Rough figures, taken from calculations and perturbed at random

[approximate HSE06] alpha-quartz SiO2, nearest-neighbor pair of a N_O substitution and substitutional aluminum on the silicon sublattice: transition level above valence band (0/-1) = 3.37 eV
[approximate HSE06] monoclinic HfO2, one Ca atom in place of a host Hf atom next to Ta occupying one Hf site: binding energy (positive if they attract) (Ca_Hf(-2) + Ta_Hf(0) → Ca_Hf–Ta_Hf(-2)) = 0.37 eV
[approximate HSE06] quartz-type GeO2, interstitial H beside a Si_Ge substitution: binding energy when E_F lies at mid-gap = 0.14 eV
[approximate HSE06] InGaZnO4 in P2/m, F_i defect in the first coordination shell of Al on the Zn sublattice, an ordered alloy (remark: the host may rearrange around Al_Zn–F_i(+1)): +1/0 level, VBM-referenced = 0.52 eV